Machine-learning estimates, not calculations

crystal  theory  remark  work of separation [J/m²]
FeAl6(001) on top of SrMg2N2(0001)  ML-predicted r2SCAN+rVV10  this method failed a lab check: work of separation  2.02
Cr(100) on top of BaHCl(001)  ML-predicted r2SCAN+rVV10  this method failed a lab check: work of separation  0.29
Nb(110) on top of SrRuO3(100)  ML-predicted r2SCAN+rVV10  -  3.5
Pm-3m TmIn3(100) on Fm-3m CoSi2(111)  ML-predicted r2SCAN+rVV10  -  2.44